{"compound": "amorphous 59.1HfO2·27.3GeO2·13.6La2O3", "method": "ML-r2SCAN with HSE06's shift", "remark": "a learned potential made the glass; this method failed a lab check", "estimated Tauc gap [eV]": 5.41}
{"compound": "amorphous Si0.63B0.2Ba0.17O0.92N0.54", "method": "ML-r2SCAN with HSE06's shift", "remark": "a learned potential made the glass; this method failed a lab check", "estimated Tauc gap [eV]": 5.08}
{"compound": "amorphous Ga17Ge35Te48", "method": "ML-r2SCAN with HSE06's shift", "remark": "a learned potential made the glass; this method failed a lab check", "estimated Tauc gap [eV]": 0.55}
{"compound": "amorphous V47Si43Nb10 oxide", "method": "ML-r2SCAN with HSE06's shift", "remark": "a learned potential made the glass; this method failed a lab check", "estimated Tauc gap [eV]": 4.26}
{"compound": "amorphous Ge16Ag20Te56P8", "method": "ML-r2SCAN with HSE06's shift", "remark": "a learned potential made the glass; this method failed a lab check", "estimated Tauc gap [eV]": 0.36}
{"compound": "amorphous 52.6Ga2O3·19.8Al2O3·20.7WO3·6.9SnO2", "method": "ML-r2SCAN with HSE06's shift", "remark": "a learned potential made the glass; this method failed a lab check", "estimated Tauc gap [eV]": 4.18}
{"compound": "amorphous Ge18Sb10Se59Te13", "method": "ML-r2SCAN with HSE06's shift", "remark": "a learned potential made the glass; this method failed a lab check", "estimated Tauc gap [eV]": 1.39}
{"compound": "amorphous 62.8SiO2·30.9ZnO·6.4Nb2O5", "method": "ML-r2SCAN with HSE06's shift", "remark": "a learned potential made the glass; this method failed a lab check", "estimated Tauc gap [eV]": 4.72}
{"compound": "amorphous 50.4Nb2O5·49.6HfO2", "method": "ML-r2SCAN with HSE06's shift", "remark": "a learned potential made the glass; this method failed a lab check", "estimated Tauc gap [eV]": 4.25}
{"compound": "amorphous Ge17Si26Te57", "method": "ML-r2SCAN with HSE06's shift", "remark": "a learned potential made the glass; this method failed a lab check", "estimated Tauc gap [eV]": 0.89}
{"compound": "amorphous Ta66Al25Sb9 oxide", "method": "ML-r2SCAN with HSE06's shift", "remark": "a learned potential made the glass; this method failed a lab check", "estimated Tauc gap [eV]": 4.71}
{"compound": "amorphous Ge14Sb21S65", "method": "ML-r2SCAN with HSE06's shift", "remark": "a learned potential made the glass; this method failed a lab check", "estimated Tauc gap [eV]": 2.22}